## (113)-oriented ordered VGe0.5Si1.5 surface (P4mm)
ML-RPBE results
adsorption energy of OH by RPBE: -0.77 eV

## ZrTi3Si4 (Pm), (010) surface
ML-r2SCAN results
adsorption energy of O by r2SCAN: -1.82 eV

## HfTi3Si3N (P-4m2), (100) surface
ML-BEEF-vdW, on RPBE's structures results
adsorption energy of O by BEEF-vdW: -2.31 eV

## (101)-oriented GaHf3In2 surface (P4/mmm)
ML-BEEF-vdW, on RPBE's structures results
adsorption energy of H by BEEF-vdW: -0.66 eV

## KB3CN2 (Cmcm), (010) surface
an ML model of the study of adsorption in HSE06 (starting from r²SCAN's structures) results
adsorption energy of H by HSE06: 0.59 eV

## Mg2TaAlB8 (P6/mmm), (10-11) surface
an ML model of the study of adsorption in HSE06+D4 (starting from r²SCAN's structures) results
adsorption energy of N by HSE06+D4: -1.39 eV

## (100)-oriented Pd2Sc2Y surface (P4/mbm)
an ML model of the study of adsorption in HSE06 (starting from r²SCAN's structures) results
adsorption energy of CO by HSE06: -2.71 eV

## (0001)-oriented Al2InTi3 surface (P63/mmc)
ML-RPBE results
adsorption energy of H by RPBE: -0.99 eV